Estimates for ideal, clean interfaces

* fcc cobalt (111) covered by tantalum nitride (11$\bar{2}$0) [P$\bar{6}$2m]: estimated r²SCAN+rVV10 interfacial work of separation 3 J/m²